Neural-network predictions (not first-principles results).

ML-r2SCAN meta-GGA predicts that amorphous Al₂O₃ covered by crystalline WTaN₂ (remark: a learned potential made the glass; this method failed a lab check) has an effective work function of 4.8 eV.

ML-r2SCAN meta-GGA gives cubic intermetallic La₃Ni₆Ga₂ (Im3̄m, cubic) a phonon-limited resistivity at 300 K of 157 μΩ cm.